Properties predicted by machine learning (not first-principles results).

At the ML-PBEsol+U level, AgF₇Sr₂ (I4/mcm, tetragonal) shows a static permittivity of 7.3.

According to ML-r²SCAN, amorphous yttrium tellurium lanthanum oxynitride (Te/(Y+Te+La) = 0.39, La/(Y+Te+La) = 0.18, N/(N+O) = 0.18) (remark: a learned potential made the glass) has a formation energy of -2.42 eV/atom.

According to ML-r²SCAN, the (201) surface of Ni2BiP (Pnma) has a surface energy of 0.72 J/m2.

At the ML-r2SCAN+U level, a neutral Ca vacancy in CaMn7O12 (Im-3) (Ca-rich) shows a defect formation energy of 7.21 eV.

At the ML-r²SCAN level, CaN₄Ti₃ (I4/mmm, tetragonal) shows a shear modulus of 173 GPa.

At the ML-r2SCAN+rVV10 with HSE06 band edges level, a film of L12 ThRh₃(110) on cubic CoAl₂O₄(100) (remark: this method failed a lab check) shows an electron barrier of 2.90 eV.

According to ML-r2SCAN with HSE06 band edges, Mg on La's site in La2SnS5 (Pbam) (remark: further charges may be stable) has a transition level above valence band (0/-1) of 0.05 eV.

According to ML-r2SCAN with HSE06's shift, amorphous Nb₀.₃₆Si₀.₁₃Se₀.₃₅S₀.₁₆ (remark: a learned potential made the glass; this method failed a lab check) has a predicted Tauc gap of 2.01 eV.

At the ML-r2SCAN+rVV10 level, the AlI₃ homobilayer (remark: this method failed a lab check) shows a work of separation of 0.166 J/m².

At the ML-r2SCAN+rVV10 with HSE06 band edges level, Zn(0001) on SnO₂(101) (rutile type) shows an electron barrier of -0.25 eV.

At the ML model of a dielectric-dependent hybrid + spin-orbit coupling level, K0.5Na0.5Ta0.75Nb0.25O3/YGaO3 on KTaO3(001) (remark: this method failed a lab check) shows an electron barrier from the first layer into the second of 1.96 eV.

According to ML-r²SCAN, the (100) face of Au₅Ba₁₂Cu (C2/m, monoclinic) has a surface energy of 0.31 J/m2.

According to ML-r2SCAN with HSE06 band edges, a TiB contact on BAs(001) (remark: this method failed a lab check) has an electron barrier of 1.08 eV.

At the ML-r2SCAN+rVV10 with HSE06 band edges level, Br on Se's site in As2Se7 (P21/c) (remark: further charges may be stable) shows a transition level above valence band (0/-1) of 1.14 eV.

At the ML model of a dielectric-dependent hybrid + spin-orbit coupling level, the LaSc₀.₂₅Al₀.₇₅O₃/Sr₀.₅Ba₀.₅TiO₃ heterojunction, (001) orientation, at the in-plane lattice constant of YInO₃ (remark: this method failed a lab check) shows an electron barrier from the first layer into the second of -2.39 eV.

At the ML-HSE06, on the structure from r2SCAN level, K₃O₄V (I4̄2m, tetragonal) shows an electronic permittivity in HSE06 of 2.42.